Y3WC3 [Cmcm], (010) surface | ML-DFT (r2SCAN) | surface energy per unit area: 1.25 J/m^2